Estimates for ideal, clean interfaces

With surrogate r2SCAN+rVV10, we obtain for a film of KCuO2 (110) [Cmcm] on GaN (111)A [F-43m] a work of separation of 1.42 J/m2.
With surrogate r2SCAN+rVV10, we obtain for a film of Ir2P (110) [Fm-3m] on ZrPtGe (100) [Pnma] a work of separation of 4.34 J/m2.
Calculations on Cr(110) on ReB2(11−20) (rhenium diboride structure) with surrogate r2SCAN+rVV10 (remark: this method has passed no lab check, and failed one on pairs that react) yield a work of separation of 4.88 J/m2.
With surrogate r2SCAN+rVV10, we obtain for a film of Sn2S3 (101) [Pnma] on ZnS (110) [F-43m] a work of separation of 0.32 J/m2.
With surrogate r2SCAN+rVV10, we obtain for Pt3Sn (111) deposited on HfO2 (110) (polar orthorhombic hafnia type) (remark: this method failed a lab check: a work of adhesion's change between two substrates) a work of separation of 1.5 J/m2.
Calculations on a film of Fe3Al2Si4 (010) [Cmcm] on Ti (10-10) [P63/mmc] with surrogate r2SCAN+rVV10 yield a work of separation of 4.17 J/m2.
With surrogate r2SCAN+rVV10, we obtain for a film of Ir (110) [Fm-3m] on PdCu3 (110) [Pm-3m] a work of separation of 5.38 J/m2.
Calculations on a film of TaAs (101) [I41md] on BAs (111)A [F-43m] with surrogate r2SCAN+rVV10 (remark: this method failed a lab check: work of separation) yield a work of separation of 2.37 J/m2.
Calculations on a film of ZrO2 (210) [Pca21] on Ge2ON2 (110) [Cmc21] with surrogate r2SCAN+rVV10 yield a work of separation of 2.25 J/m2.
With surrogate r2SCAN+rVV10, we obtain for a film of SrTe (100) [Fm-3m] on BaCl2 (100) [Pnma] a work of separation of 0.62 J/m2.
With surrogate r2SCAN+rVV10, we obtain for Al (111) deposited on ZrO2 (110) (polar orthorhombic hafnia type) (remark: this method failed a lab check: a work of adhesion's change between two substrates) a work of separation of 1.44 J/m2.
Calculations on P4/nmm CuMnAs(001) on P4/nmm PbClF(001) with surrogate r2SCAN+rVV10 (remark: this method failed a lab check: work of separation) yield a work of separation of 0.52 J/m2.